Machine-learning estimates for materials that may not exist

- BaLa2PtO5 (P4/mbm): ML-r²SCAN (remark: without LO-TO splitting) top optical phonon 705 cm⁻¹